ML estimates:

Ir₄Al₄TaSc₄Hf₃ (No. 216) / ML-r2SCAN meta-GGA / wavelength of the reflectance dip: 522 nm
MgCaBa₆Si₄O₁₆ (No. 47) / ML-r2SCAN meta-GGA / non-SOC r2SCAN band gap: 5.13 eV
C₂H₂F₃TlO₄S (No. 14) / ML-r2SCAN + spin-orbit coupling / spin-orbit-induced spin splitting in the valence band: 0.00 meV
Zr₃ScS₄ (No. 13) / ML-r2SCAN meta-GGA / imaginary dielectric function ε_2 (interband only) at 5 eV: 4.48
C2H6MnO6S (Fddd) / ML-r2SCAN+U / maximum magnetic moment on an individual atom: 4.3 μ_B
CuPd(110)/MnP-type NiSi(011) / ML-r2SCAN+rVV10 / interfacial separation: 1.60 Å
ordered Mg₀.₃Zn₀.₇F₂ (No. 10) / ML-HSE06 hybrid DFT / refr. index: 1.464
NiAuSc₂ (No. 123) / ML-r2SCAN meta-GGA / r.m.s. Fermi speed: 6.12 ×10⁵ m/s
NiSi3 (Cmce) / ML-r2SCAN meta-GGA / magnetization M: 0.000 μB per atom
Rh₇GeBi₂ (No. 115) / ML-r2SCAN meta-GGA / unscreened free-electron (Drude) plasma energy: 3.03 eV
ZrCuLa₂Si₂ (No. 187) / ML-r2SCAN meta-GGA / single-crystal elastic constant C33: 122 GPa
Ir₆Sn₂Sc₄Zr₃C₃ (No. 164) / ML-r2SCAN meta-GGA / wavelength of the reflectance dip: 533 nm
C₄H₄F₃LiO₆S (No. 14) / ML-r2SCAN+rVV10 shifted to the HSE06 gap / n(589 nm): 1.52
ordered HfGa₄.₅Al₀.₅ (No. 123) / ML-r2SCAN meta-GGA / CIELAB lightness L*: 88.4
ZnGaCoPt3Rh (P4mm) / ML-r2SCAN meta-GGA / imaginary dielectric function ε_2 (interband only) at 1.5 eV: 30.7
amorphous Hf96Ti4 oxide / ML-r2SCAN+rVV10 (remark: a learned potential made the glass) / average number of nearest neighbors per cation: 6.42